Crystal, Space group, Case, Functional, Remark, Result
Ga4Ta3Hf2(10-1) surface, "P21/c, no. 14", -, ML-r²SCAN, -, workfunction 4.23 eV
film of Pb(111) on TaN-terminated Ta2N(−12−11), -, -, ML-r²SCAN+rVV10, this method failed a lab check, work of interfacial separation per unit area 1.93 J/m^2
CsUO8HSe2, "P21/c, no. 14", -, ML-r²SCAN, -, rigidity modulus 11.8 GPa
Ti3Bi2O9, "Cc, no. 9", -, ML-HSE, -, estimated band-gap energy 3.69 eV
amorphous Si97Ti3 oxynitride with 6% N, -, -, ML-HSE, a learned potential made the glass, estimated gap with tail states 4.48 eV
VScIn2O6, "R3, no. 146", T = 300 K, ML-r²SCAN+U, -, lattice thermal conductivity without isotope scattering 7.7 W/m-K
single-layer α-In2Se3 (tetrahedral In down) supported on Mo(111), -, -, ML-r²SCAN+rVV10 with HSE06 band edges, this method failed a lab check, barrier height ΦBn 0.39 eV
AlSn2O5, "P21/c, no. 14", -, ML-r²SCAN, -, estimated band-gap energy 1.62 eV